Learned estimates of DFT results for materials that may not exist (not calculations).

Cs$_4$Ba$_3$Se$_3$O$_{16}$ (P4$_2$/mcm, no. 132) | ML-HSE06 | estimated bandgap energy: 4.32 eV
Ba$_6$Pt$_3$O$_2$ (barium platinum oxide) (I4/mmm, no. 139) | ML-r2SCAN+rVV10 | E$_{form}$: -1.44 eV atom⁻¹
OsNbO4 (R-3m), (11-20) surface | ML-r2SCAN | vacuum work function: 5.23 eV
LiCaRhH$_6$ (lithium calcium rhodium hydride) (F$\bar{4}$3m, no. 216) | ML-r2SCAN | estimated bandgap energy: 3.37 eV
a-Ta$_{0.38}$Ge$_{0.36}$Mg$_{0.26}$O$_{1.71}$N$_{0.15}$ | an ML model of a learned potential | mass density ρ$_m$: 5.30 g cm⁻³
Pm$\bar{3}$m SrMg(100) on a F$\bar{4}$3m BN(100) substrate, lattice match 2 | ML-r2SCAN+rVV10 with HSE06 band edges (remark: this method failed a lab check) | electron injection barrier: 2.74 eV
TlC$_3$O$_4$N$_3$ (C2/m, no. 12) | ML-r2SCAN | bulk modulus B: 18.4 GPa
cherepanovite (rhodium monoarsenide), (001)-oriented surface | ML-r2SCAN | vacuum work function: 4.84 eV
Sc2Nb4GePd (I4/mcm) | ML-r2SCAN | bulk modulus B: 140 GPa
KNaTeS$_2$ (Cmc2$_1$, no. 36) | ML-r2SCAN+rVV10 | conduction-band effective mass: 0.45 m₀
a-Ge$_{53}$Se$_{47}$ | ML-r2SCAN (remark: a learned potential made the glass) | ε(0): 21.3
a-ZrO$_2$ with a largely disordered HfPt metal gate | ML-r2SCAN (remark: a learned potential made the glass; this method failed a lab check) | metal gate effective work function: 3.66 eV
amorphous SiO2/HfO2 with an oxide layer of 75% Pb and 25% Y | ML-r2SCAN (remark: a learned potential made the glass; this method failed a lab check; the HfO2 is largely crystalline) | ΔVt: -0.797 V
Cs$_4$LiInSe$_4$ (cesium lithium indium selenide) (I$\bar{4}$2m, no. 121) | ML-r2SCAN+rVV10 | estimated bandgap energy: 2.48 eV
MoAgSi2 (Pmmn) | ML-r2SCAN | E$_{form}$: -0.12 eV atom⁻¹
Sr2InBi2 (Cmc21) | ML-r2SCAN | estimated bandgap energy: 0.00 eV
iridium (Fm$\bar{3}$m, no. 225), dilute Ag dopant | ML-r2SCAN | ΔH$_{sol}$ (elemental solute reference): 1.61 eV
Cmc2$_1$ HfGeTe$_4$(010) deposited on I4/mmm Sr$_2$TiO$_4$(001) | ML-r2SCAN+rVV10 with HSE06 band edges | valence-band edge of the film above that of the substrate: 1.09 eV
a-SiO$_2$/a-HfO$_2$ heterostructure with a ternary oxide interlayer of 75 cation% Mo and 25 cation% Be | ML-r2SCAN (remark: a learned potential made the glass; this method failed a lab check; the HfO2 is largely crystalline) | ΔVt: -0.121 V
In$_3$TiPoS (P4mm, no. 99) | ML-LDA | E$_{form}$: -0.46 eV atom⁻¹
silver vanadium oxide (10$\bar{1}$7) surface (R$\bar{3}$c, no. 167) | ML-r2SCAN | valence band maximum below the vacuum level: 6.87 eV
tin(II) metaphosphate (14$\bar{5}$0) surface (R$\bar{3}$, no. 148) | ML-r2SCAN | specific surface energy: 0.48 J m⁻²
Rb$_5$CdIn$_2$Ge$_2$P$_7$ (C2, no. 5) | ML-r2SCAN+rVV10 | estimated bandgap energy: 1.44 eV
corundum-type Ga$_2$O$_3$(0001) with a Ta(110) overlayer | ML-r2SCAN+rVV10 with HSE06 band edges | electron injection barrier: 0.61 eV